Properties predicted by machine learning (not first-principles results).

| Compound | Space group | Case | Functional | Remark | Result |
|---|---|---|---|---|---|
| (101)-oriented Ba4 Bi5 Pt2 surface | P2/m, no. 10 | - | ML-RPBE | - | adsorption energy of H by RPBE -0.09 eV |
| Ca0.5Pb0.5Zr0.5Hf0.5O3/LaAl0.5Y0.5O3 on BaSn0.5Ti0.5O3(001) | - | - | an ML model of a dielectric-dependent hybrid + SOC | this method failed a lab check | electron barrier from the first layer into the second 1.17 eV |
| (010)-oriented Al3 As3 Si10 surface | Pmm2, no. 25 | - | ML-r2SCAN+rVV10 | - | ionization potential 4.83 eV |
| Lu on AlGaAs2(110) | - | - | ML-r2SCAN | - | interface energy -2.58 J/m² |
| Zr0.49Mo0.45Ni0.06 glass | - | - | ML-r2SCAN | a learned potential made the glass | formation energy 0.12 eV/atom |
| ErPa2BiW2O14 | P-1 | - | ML-r2SCAN | - | mean electron effective mass 8.2 electron masses |
| Ba1 S6 Sb1 Ta1 | P312, no. 149 | for T = 300 K | ML-r2SCAN+rVV10 | - | isotopically pure lattice thermal conductivity 1.74 W/(m K) |
| In0.6875Al0.25Ga0.0625As/In0.25Al0.25Ga0.5P on ZnS0.5Se0.5(110) | - | - | ML-HSE06 + SOC | this method failed a lab check | electron barrier from the first layer into the second 0.53 eV |
| Cr1 Ra2 S5 | C2/m, no. 12 | - | ML-r2SCAN | - | hole mass 1.55 m_e |
| GaN/In0.125Al0.25Ga0.625N heterojunction grown on AlN(0001) | - | - | ML-HSE06 + SOC | this method failed a lab check | hole barrier from the first layer into the second -0.02 eV |
| amorphous Al57Sb27La16 oxide | - | - | ML-HSE06 | a learned potential made the glass | estimated gap with tail states 4.58 eV |
| Sr3Al4Si2 | C2/m | - | ML-r2SCAN | - | estimated band gap 0.00 eV |
| PrOI(001)/InGaAs2(001) [zincblende (100)] stack | - | - | ML-r2SCAN+rVV10 with HSE06 band edges | 4f levels left out | valence offset (film less substrate) -2.45 eV |
| amorphous Zr58Ni26Cu10W6 | - | - | ML-r2SCAN | a learned potential made the glass | formation energy -0.11 eV/atom |
| Ca2Rh3Ge | R-3m | (10-11) surface | ML-r2SCAN | - | surface energy 1.33 J/m² |
| Hf6 O14 Te1 | P-1, no. 2 | - | ML-r2SCAN+U | - | shear modulus 81 GPa |